According to ML-DFT-r2SCAN, the interface between NbSn and a-HfO2 (remark: a learned potential made the glass) has an unrelaxed Wad of 0.58 J/m².

At the ML-DFT-r2SCAN level, AlSr on amorphous Al2O3 (remark: a learned potential made the glass) shows an unrelaxed Wad of 1.93 J/m².

According to ML-DFT-r2SCAN, crystalline Nb3HfN4 on amorphous ZrO2 (remark: a learned potential made the glass) has an unrelaxed Wad of 2.34 J/m².

At the ML-DFT-r2SCAN level, the interface between crystalline W3ZrN4 and a-HfO2, with 2 O/nm² at the interface (remark: a learned potential made the glass) shows an unrelaxed Wad of 2.54 J/m².

At the ML-DFT-r2SCAN level, the interface between crystalline VAlC2 and a-SiO2 (remark: a learned potential made the glass) shows an unrelaxed Wad of 1.65 J/m².

At the ML-DFT-r2SCAN level, the interface between PtV and a-SiO2 (remark: a learned potential made the glass) shows an unrelaxed Wad of 1.11 J/m².

According to ML-DFT-r2SCAN, the interface between crystalline MoPt and a-HfSiO4 (remark: a learned potential made the glass) has an unrelaxed Wad of 1.65 J/m².

According to ML-DFT-r2SCAN, the interface between crystalline IrW and a-HfO2 (remark: a learned potential made the glass) has an unrelaxed Wad of 2.91 J/m².

At the ML-DFT-r2SCAN level, the interface between Be3Nb and a-HfSiO4 (remark: a learned potential made the glass) shows an unrelaxed Wad of 2.25 J/m².

According to ML-DFT-r2SCAN, largely disordered PtTi on amorphous HfO2 with 2 O/nm² between them (remark: a learned potential made the glass) has an unrelaxed Wad of 4.09 J/m².

At the ML-DFT-r2SCAN level, the interface between La3Ta and a-SiO2 (remark: a learned potential made the glass) shows an unrelaxed Wad of 2.82 J/m².

According to ML-DFT-r2SCAN, the interface between TaW and a-Al2O3 (remark: a learned potential made the glass) has an unrelaxed Wad of 2.92 J/m².

At the ML-DFT-r2SCAN level, the interface between crystalline HfVN2 and a-HfSiO4 (remark: a learned potential made the glass) shows an unrelaxed Wad of 1.51 J/m².

According to ML-DFT-r2SCAN, the interface between Os3Al and a-SiO2 (remark: a learned potential made the glass) has an unrelaxed Wad of 1.02 J/m².

According to ML-DFT-r2SCAN, Al3Au on amorphous ZrO2 (remark: a learned potential made the glass) has an unrelaxed Wad of 2.16 J/m².

At the ML-DFT-r2SCAN level, CuHf on amorphous Al2O3 (remark: a learned potential made the glass) shows an unrelaxed Wad of 2.91 J/m².